Compound; Symmetry; System; Theory; Remark; Result
Ba6Sr2La2Bi4Se17; P3; at 300 K; ML-r2SCAN+rVV10; -; isotopically pure lattice thermal conductivity 0.80 W/(m K)
Sc2HfZn3; P-3m1; -; ML-r²SCAN; -; estimated band gap 0.00 eV
monoclinic WCaF5; C2/c; -; ML-r2SCAN+U; -; mean electron effective mass 0.70 m_e
YF3 (010) [Pnma]/InSb (110) [F-43m] stack; -; -; ML-r2SCAN+rVV10; this method failed a lab check; work of separation 0.27 J/m²
amorphous B38In34Se28 oxide; -; -; ML-r2SCAN+rVV10; a learned potential made the glass; formation energy -1.91 eV/atom
P21/c HfO2(11-1) on R-3m KPrTe2(0001); -; -; ML-r2SCAN+rVV10 with HSE06 band edges; 4f levels left out; valence offset (film less substrate) -5.18 eV
beta-titanium; -; single manganese impurity atom; ML-r²SCAN; -; heat of solution from its element -0.11 eV
monoclinic SbCl2F; P21/c; -; ML-r²SCAN; -; mean electron effective mass 1.42 m_e
a-Ge18Se63Si19; -; -; ML-r2SCAN+D3; a learned potential made the glass; estimated gap without tail states 1.98 eV
triclinic C18H13BrSe; P-1; -; ML-r2SCAN+rVV10; -; shear modulus 4.69 GPa
orthorhombic TaAg3S4; Pmn21; -; ML-r²SCAN; -; shear modulus 8.8 GPa
Y2MnO5; C2/m; (40-1) surface, from the bulk band edges; ML-HSE06; -; ionization energy 7.00 eV
Y3Rh4As4; Immm; -; ML-r²SCAN; -; plasma frequency 2.76 eV
Co60Mn10Sc15Zr15 metallic glass; -; -; ML-r²SCAN; a learned potential made the glass; density 6.99 g/cm³
monoclinic UScSr2S6(10-1) slab; P21/c; -; ML-r2SCAN+rVV10; -; ionization energy 5.38 eV
orthorhombic MgCaOS; Pca21; -; ML-r²SCAN; -; bulk modulus 72 GPa
monoclinic Sn2Co4CdMnHf5; Pm; -; ML-r²SCAN; -; formation energy -0.27 eV/atom
orthorhombic Rh2NiBe4Mn3Sc2; Cmmm; -; ML-r²SCAN; -; phonon-limited resistivity at 300 K 39.4 μΩ cm
Rb2Zr3Te6; C2/m; (131) surface; ML-r2SCAN+rVV10; -; work function 3.50 eV
monolayer MoS2 on VN(100); -; -; ML-r2SCAN+rVV10 with HSE06 band edges; this method failed a lab check; electron barrier 0.22 eV
tetragonal CdAg2SiTe4; I-42m; Sr on the Ag site (Sr(Ag)); ML-HSE06; further charges may be stable; transition level above valence band (+1/0) 1.10 eV
a-As9Se30Te53Zr8; -; -; ML-r2SCAN+D3; a learned potential made the glass; formation energy -0.06 eV/atom
hexagonal Au7Ga4NaKO; P63/mmc; -; ML-r2SCAN+rVV10; -; bulk modulus 81 GPa
amorphous Zr45La38Al17 oxide; -; -; ML-r²SCAN; a learned potential made the glass; static dielectric constant 22.1
monoclinic SiAgSe2; P21/c; -; ML-r2SCAN+rVV10; -; formation energy -0.31 eV/atom
LuGa3N4; Cm; interstitial N, in the growth that favours it most; ML-r2SCAN with HSE06 band edges; further charges may be stable; formation energy with Fermi level in mid gap 3.48 eV
a-Ge31Sb12Te57; -; -; ML-r2SCAN+rVV10; a learned potential made the glass; Young's modulus 24.3 GPa
orthorhombic BiTa4SbO14; P212121; -; ML-HSE06; -; electronic permittivity 4.57
non-crystalline PbNbOx (Pb:Nb = 61:39); -; -; ML-r2SCAN+rVV10; a learned potential made the glass; formation energy -2.14 eV/atom
LiF (100) [Fm-3m]/MnO2 (100) [P42/mnm]; -; -; ML-r2SCAN+rVV10 with HSE06 band edges; -; valence offset (film less substrate) -1.71 eV
RbLuS2 (10-11) [R-3m]/CaMg2N2 (0001) [P-3m1], coincidence cell 2; -; -; ML-r2SCAN+rVV10 with HSE06 band edges; -; valence offset (film less substrate) -1.94 eV
a-Al2O3 with a largely disordered Ru3Zn overlayer, with 4.5 interfacial O atoms per nm²; -; -; ML-r²SCAN; "a learned potential made the glass; this method failed a lab check"; effective work function 5.34 eV